Machine-learning estimates, not calculations

- monoclinic HfO2, pair made of an interstitial F atom and a substitutional I impurity at the O site: ML-estimated hybrid DFT (HSE06) association energy for I_O[3+] + F_i[-] ⇌ (I_O-F_i)[2+] (positive = bound) 2.09 eV
- GaN, pair made of a substitutional Y impurity at the Ga site and a substitutional Fe impurity at the Ga site: ML-estimated hybrid DFT (HSE06) association energy for Fe_Ga[0] + Y_Ga[0] + h⁺ ⇌ (Fe_Ga-Y_Ga)[+] (positive = bound) 0.13 eV